{"compound": "a-AlHfSiZrOx (Al:Hf:Si:Zr = 72:23:3:2)", "method": "ML-r2SCAN meta-GGA", "remark": "a learned potential made the glass", "static dielectric constant": 11.1}
{"compound": "a-Hf-La-Al-O-N (cation ratio Hf:La:Al = 88:6:6, N/(N+O) = 0.09)", "method": "ML-r2SCAN meta-GGA", "remark": "a learned potential made the glass", "static dielectric constant": 20.1}